Predictions of a model fitted to DFT for materials that may not exist (not first-principles results)

tetragonal Y₂MgCBi (space group P4/mmm, no. 123) by ML-DFT-PBEsol => compression modulus 82 GPa